Machine-learning estimates (not calculations)

BaMn(LaO3)2 (R-3), at 300 K | ML-r2SCAN+U | isotopically pure lattice thermal conductivity: 1.73 W/(m K)
monoclinic La3SmCr4O12 (Pm, monoclinic), T/K = 300 | ML-r2SCAN+U | isotopically pure lattice thermal conductivity: 6.6 W/(m K)
monoclinic Ti4TaNbO13 (P2/m, monoclinic), temperature: 300 | ML-DFT (r2SCAN) | mean lattice thermal conductivity with one isotope of each element at 300 K by the Boltzmann equation in r2SCAN: 4.0 W/(m K)
C7H8S (P21/c), at 300 K | ML-r2SCAN+rVV10 | isotopically pure lattice thermal conductivity: 1.68 W/(m K)
orthorhombic BVMoO7 (Pnma, orthorhombic), T/K = 300 | ML-DFT (r2SCAN) | isotopically pure lattice thermal conductivity: 3.09 W/(m K)
triclinic CaZn2(AsO4)2 (P-1, triclinic), T/K = 300 | ML-r2SCAN+U | isotopically pure lattice thermal conductivity: 1.94 W/(m K)
monoclinic indium telluride chloride (P2_1/c, monoclinic), T/K = 300 | ML-r2SCAN+rVV10 | isotopically pure lattice thermal conductivity: 0.96 W/(m K)
triclinic Ba4CeMn3WO15 (P-1, triclinic), T/K = 300 | ML-DFT (r2SCAN) | isotopically pure lattice thermal conductivity: 3.15 W/(m K)
monoclinic GeTe2Se3O12 (P2_1/c, monoclinic) | ML-DFT (r2SCAN) | mean lattice thermal conductivity with one isotope of each element at 300 K by the Boltzmann equation in r2SCAN: 2.31 W/(m K)
triclinic HfPbO4 (P-1, triclinic) | ML-DFT (r2SCAN) | mean lattice thermal conductivity with one isotope of each element at 300 K by the Boltzmann equation in r2SCAN: 4.4 W/(m K)
monoclinic Na3La2WO6 (C2/m, monoclinic), T/K = 300 | ML-r2SCAN+U | isotopically pure lattice thermal conductivity: 3.7 W/(m K)
monoclinic Be8AsP3N12 (Cc, monoclinic), temperature: 300 | ML-DFT (r2SCAN) | mean lattice thermal conductivity with one isotope of each element at 300 K by the Boltzmann equation in r2SCAN: 67 W/(m K)
orthorhombic Ba9As2Se6 (Pnnm, orthorhombic), temperature: 300 | ML-DFT (r2SCAN) | mean lattice thermal conductivity with one isotope of each element at 300 K by the Boltzmann equation in r2SCAN: 1.29 W/(m K)
tetragonal Ba5Al2Ga6Te6Se11 (I-4c2, tetragonal) | ML-DFT (r2SCAN) | mean lattice thermal conductivity with one isotope of each element at 300 K by the Boltzmann equation in r2SCAN: 0.77 W/(m K)
cubic Cs2RbBiSe3 (P2_13, cubic) | ML-r2SCAN+rVV10 | mean lattice thermal conductivity with one isotope of each element at 300 K by the Boltzmann equation in r2SCAN: 0.243 W/(m K)
Ca28Ti7H5C3N33 (C2) | ML-r2SCAN+rVV10 | mean lattice thermal conductivity with one isotope of each element at 300 K by the Boltzmann equation in r2SCAN: 2.43 W/(m K)
cubic CaMo3O4F6 (Fm-3m, cubic), T/K = 300 | ML-DFT (r2SCAN) | isotopically pure lattice thermal conductivity: 5.0 W/(m K)
PdSnSe4 (C2/m), at 300 K | ML-r2SCAN+rVV10 | isotopically pure lattice thermal conductivity: 12.6 W/(m K)
monoclinic CsLiGa2Te2SeS (P2, monoclinic), T/K = 300 | ML-r2SCAN+rVV10 | isotopically pure lattice thermal conductivity: 1.24 W/(m K)
trigonal Hg2W3MoSe8 (P-3m1, trigonal) | ML-r2SCAN+rVV10 | mean lattice thermal conductivity with one isotope of each element at 300 K by the Boltzmann equation in r2SCAN: 8.1 W/(m K)
monoclinic MgIrTlH6 (Pm, monoclinic) | ML-DFT (r2SCAN) | mean lattice thermal conductivity with one isotope of each element at 300 K by the Boltzmann equation in r2SCAN: 2.04 W/(m K)
CoCuGeTe4S3 (P21/c) | ML-DFT (r2SCAN) | mean lattice thermal conductivity with one isotope of each element at 300 K by the Boltzmann equation in r2SCAN: 1.36 W/(m K)
trigonal Fe6WO12 (P-3c1, trigonal), T/K = 300 | ML-DFT (r2SCAN) | isotopically pure lattice thermal conductivity: 4.3 W/(m K)
orthorhombic GaRhS3 (Pnma, orthorhombic), T/K = 300 | ML-DFT (r2SCAN) | isotopically pure lattice thermal conductivity: 23.0 W/(m K)